Machine-learning estimates, not calculations

Bi4Se3(0001) on a Sr2NBr(10-11) substrate by surrogate r2SCAN+rVV10 (remark: this method failed a lab check: work of separation) => work of separation 0.5 J/m²
TiW(111) [bcc (111)] on an AlB2-type YSi2(11-20) substrate by surrogate r2SCAN+rVV10 => work of separation 3.5 J/m²
F-43m CuI(110) on I41/amd BaCu2O2(001) by surrogate r2SCAN+rVV10 => work of separation 0.6 J/m²
Cu(111) on a CuAlSe2(101) substrate by surrogate r2SCAN+rVV10 (remark: this method failed a lab check: work of separation) => work of separation 1.3 J/m²